Estimates, from a fitted model

Columns: ML-estimated band gap [eV]; ML-estimated shear modulus [GPa]; ML-estimated Debye temperature [kelvins]
InLiSeS | 3.08, 16.0, 250
LiZnAs0.6N0.4 | 1.33, 62, 455
Ba3Ag0.4Cu1.6Sn2S8 | 1.80, 23.7, 251
Dy2BeAs6 (dysprosium beryllium arsenide) | 0.66, 48.1, 305
CsZn0.1Mo1.9O6 | 2.93, 16.7, 240
KCdI3 (potassium cadmium iodide) | 3.09, 7.4, 122
LiBaVO4 (lithium barium vanadium oxide) | 3.65, 28.9, 352
K2CaSnS4 | 3.09, 13.4, 233
Ag1.95Zn1.1Sn0.96O0.3S3.7 | 1.93, 18.7, 230
Cu2.88Na0.12N (copper sodium nitride) (No. 221) | 1.33, 37.9, 310
Pb3SeS2 (P-3m1) | 0.34, 28.9, 179
Ni0.95Mn0.05O | 3.67, 90, 589
YV0.9P0.1O3 | 1.57, 82, 533
AuIF6 | 3.13, 7.2, 145
CsPbI2.17Br0.83 | 1.95, 6.8, 108
Au0.99Fe0.01Br3 (gold iron bromide) | 1.28, 5.4, 106